A fitted model's guesses for real and hypothetical materials:

compound & space group & functional & ΔH$_{f}$ [eV/atom] \\
\hline
Hf6Y8As19 & C2/m & ML-DFT-r2SCAN & -1.24 \\
Dy6MoSc2HfS14 & Pm & ML-r²SCAN+rVV10 & -2.17 \\